Approximate values from a learned model for real and hypothetical materials.

ML-r²SCAN0 predicts that Dy13Na14F53 (space group P1) has a formation energy from the elements of -3.92 eV per atom. ML-r²SCAN with HSE06 band edges predicts that Sn on O's site in Sc2Mo3O12 (space group Pbcn) (in the growth that favours it most) (remark: further charges may be stable) has a defect formation enthalpy with the Fermi energy at midgap of 2.47 eV. ML-r²SCAN+U predicts that Hg6Ge5O14(CO4) (space group P1) has a G-modulus of 19.0 GPa. ML-r²SCAN+rVV10 predicts that BL TlGaI (remark: this method failed a lab check) has a reversible work of separation per unit interface area of 0.228 J m⁻². ML-r²SCAN predicts that a (10-12)-oriented surface of Al4Zr5 (space group P63/mcm) has a r²SCAN ΔE_ads(F) of -2.93 eV. ML-r²SCAN with HSE06's shift predicts that a-(Ta2O5)0.341(HfO2)0.519(Nb2O5)0.141 (remark: a learned potential made the glass; this method failed a lab check) has a predicted optical band gap E_g from the Tauc plot of 4.48 eV. ML-r²SCAN+rVV10 with HSE06 band edges gives substitutional aluminum on the zinc site (AlZn) in Zn2SO (space group I-42d) (remark: further charges may be stable) a trap level E_t − E_v (+/0) of 2.60 eV. ML-HSE06 on a learned potential's paths gives interstitial phosphorus (P_i) diffusion in Al2BeSiP4 (space group I-4) (path: the easiest) a migration energy of 0.95 eV.